tetragonal AlAuSn<sub>2</sub> in P4/mmm
functional: ML-DFT-r2SCAN
elastic constant (C66): 19.8 GPa

Mg6GaCu2Ru2O13 in Amm2
functional: ML-DFT-r2SCAN
log moment slope with log volume: 0.22

K2MoCl4F2 in C2/m
functional: ML-r2SCAN+U+rVV10
predicted least direct gap: 1.78 eV

CaCdSn5O12 in Pmn21
functional: ML-DFT-r2SCAN
hole polaron binding: 352 meV

Cd8Sr3CaW4O24 in P-1
functional: ML-r2SCAN shifted to the HSE06 gap
predicted onset above band gap: 0.477 eV

Pm-3m YPt<sub>3</sub>(111)/I-42d CuGaSe<sub>2</sub>(101) interface
functional: ML-r2SCAN+rVV10
shortest distance across: 2.39 Å

Cs2KYbF6 in P21/c
functional: ML-DFT-r2SCAN
hole density of states mass: 30.0 m_e

AgMgNi10 in Pmmm
functional: ML-DFT-r2SCAN
highest plasma frequency: 5.16 eV

orthorhombic Au<sub>6</sub>Ni<sub>3</sub>GaAl<sub>4</sub>Ca in Pnma
functional: ML-DFT-r2SCAN
width of hyperbolic range: 0.000 eV

rhombohedral Co<sub>6</sub>ScPr<sub>3</sub>Ge<sub>6</sub>B in R-3m
functional: ML-DFT-r2SCAN
reflectance (633 nm): 45.6 %

monoclinic Y<sub>4</sub>Ta<sub>2</sub>C<sub>3</sub>Al<sub>3</sub> in C2/c
functional: ML-DFT-r2SCAN
lowest plasma frequency: 1.52 eV

CaZnAlSbO6 in P42/n
functional: ML-DFT-r2SCAN
ionic permittivity: 9.0

Sc6Ga11Co2Ru8 in P-1
functional: ML-DFT-r2SCAN
elastic constant (C11): 234 GPa

orthorhombic InAgTeSe in I2<sub>1</sub>2<sub>1</sub>2<sub>1</sub>, (031)-oriented surface, from the bulk band edges
functional: ML-r2SCAN+rVV10
electron affinity: 5.00 eV

P-3m1 SnSe<sub>2</sub>(0001)/Fm-3m MgO(100) interface
functional: ML-r2SCAN+rVV10
shortest distance across: 3.12 Å

monoclinic SrRbHSeS<sub>2</sub> in P2<sub>1</sub>/m
functional: ML-r2SCAN + spin-orbit coupling
r2SCAN gap with the coupling: 2.80 eV